Machine-learning estimates, not calculations

{"compound": "3C-SiC", "system": "Mo hopping between interstitial positions, doubly positive", "method": "ML-estimated r2SCAN meta-GGA", "migration barrier [eV]": 2.41}
{"compound": "tetragonal ZrO2", "system": "Ta hopping between interstitial positions, net charge +4", "method": "surrogate r2SCAN meta-GGA", "migration barrier [eV]": 2.44}